Output of a DFT surrogate for known or invented materials (not simulated directly).

Q: What does ML-r2SCAN+rVV10 shifted to the HSE06 gap give for triclinic C6H16Cl2P2Sn (No. 2)?
A: The α_direct at λ = 589 nm is 0 per μm.

Task: estimate the ML-r2SCAN+U+rVV10 shifted to the HSE06 gap result for CrRuCl6 (R3).
Answer: α_direct at λ = 589 nm 2 per μm

Task: estimate the ML-r2SCAN+U shifted to the HSE06 gap result for rhombohedral ZrMn2Zn4GeO12 (No. 146).
Answer: α_direct at λ = 589 nm 0 per μm

Task: estimate the ML-r2SCAN+rVV10 shifted to the HSE06 gap result for Sr6Sb2AsP (P21/c).
Answer: α_direct at λ = 589 nm 8 per μm

Q: What does ML-r2SCAN shifted to the HSE06 gap give for Cs2KTl3F6 (C2/m)?
A: The α_direct at λ = 589 nm is 0 per μm.

Task: estimate the ML-r2SCAN shifted to the HSE06 gap result for monoclinic Ac3LaSc4S12 (No. 11).
Answer: α_direct at λ = 589 nm 0 per μm

Task: estimate the ML-r2SCAN shifted to the HSE06 gap result for triclinic Sc2Mn3Pt2O10 (No. 1).
Answer: α_direct at λ = 589 nm 1 per μm

Task: estimate the ML-r2SCAN shifted to the HSE06 gap result for tetragonal BaLaF5 (No. 123).
Answer: α_direct at λ = 589 nm 0 per μm